{"formula": "CuSbSe2", "sg": "Pnma, No. 62", "case": "interstitial Sb (Sb_{i}), growth conditions giving the lowest defect formation energy", "xc": "ML-r²SCAN+rVV10 with HSE06 band edges", "remark": "further charges may be stable", "formation energy with the Fermi level at midgap [eV]": 2.20}
{"formula": "amorphous Si18.8Al9.4Sc6.5Y1.4O63.8", "xc": "ML-r²SCAN", "remark": "a learned potential made the glass", "predicted band gap including tail states [eV]": 4.37}
{"formula": "P63/mmc BN(0001) on Pnnm RuAs2(010), fit 2", "xc": "ML-r²SCAN+rVV10 with HSE06 band edges", "ΔEv (film relative to the substrate) [eV]": -1.15}
{"formula": "Mg5Nb5O30Rb4Sr6", "sg": "P-3m1, No. 164", "xc": "ML-r²SCAN", "B0 [GPa]": 133}
{"formula": "Ba3O9ReY2", "sg": "P-3m1, No. 164", "xc": "ML-HSE06", "predicted bandgap [eV]": 1.05}
{"formula": "F2Mg", "sg": "P42/mnm, No. 136", "case": "Ce substitutional on Mg (CeMg), growth conditions giving the lowest defect formation energy", "xc": "ML-r²SCAN with HSE06 band edges", "remark": "further charges may be stable", "formation energy with the Fermi level at midgap [eV]": 0.37}
{"formula": "SrMo2O5", "sg": "P3m1", "xc": "ML-r²SCAN", "B0 [GPa]": 139}
{"formula": "In0.5Ga0.5As0.9375Sb0.0625/GaAlAs (31.25% Ga) heterojunction on InP(110)", "xc": "ML-HSE06 with spin–orbit coupling", "remark": "this method failed a lab check", "ΔEv (first layer relative to the second layer) [eV]": 0.32}